Rough figures, taken from calculations and perturbed at random.

Within approximate r²SCAN, the 3D migration barrier for B migration by the interstitial mechanism in TiO2 (I41/amd, anatase, charge +3) comes to 1.57 eV.
Approximate r²SCAN | migration of the Li<sub>Be</sub>–V<sub>Be</sub> pair in wurtzite beryllium monoxide (charge state -3) (remark: The guest and the vacancy have formal charges of one sign, so they may repel, and be kept together only by the definition) | migration barrier in the (0 0 1) plane | 1.77 eV
The approximate r²SCAN number for the migration barrier height along [1 0 0] of migration of the boron interstitial in polar orthorhombic hafnium dioxide (charge state -1) is 0.8 eV.
Within the approximate r²SCAN approximation, the migration barrier height along [0 1 0] for migration of the carbon interstitial in orthorhombic yttrium(III) fluoride (charge state +4) takes the value 1.72 eV.
When migration of the helium interstitial in fcc platinum is treated with approximate r²SCAN, the 3D migration barrier is about 0.27 eV.
For the migration barrier in the (0 0 1) plane of migration of the ruthenium interstitial in rhombohedral yttrium oxide fluoride (charge state +1, unpaired electrons: 1) (remark: The lowest form's or the saddle's largest moves, in the smaller cell and then in HSE06, add up to over 0.8 Å, so HSE06's value is less sure), approximate r²SCAN yields about 3.5 eV.
Result for migration of the nickel interstitial in zircon-type hafnium(IV) silicate (charge state 0), approximate r²SCAN level, migration barrier height along [0 0 1]: about 0.21 eV.
